the copper magnesium cobalt oxide CuMg2Co3O8 (space group R3m, rhombohedral) was studied in ML-r²SCAN+U, where its m_e* equals 6.4 m_0.

Within ML-DFT (r2SCAN), the palladium germanide Pd3Ge (space group Pm-3m, cubic) is found to have a ρ(300 K) of 43.7 μΩ·cm.

the Mo(110)–1L ZrSe3 interface was studied in ML-r²SCAN+rVV10 with HSE06 band edges (remark: this method failed a lab check), where its n-type Schottky barrier equals 0.08 eV.

Pnma SrTa2O6(001) on R-3m CdCN2(11-20) was studied in ML-r²SCAN+rVV10 (remark: this method failed a lab check), where its work per unit area to separate the interface into two free surfaces equals 0.94 J m⁻².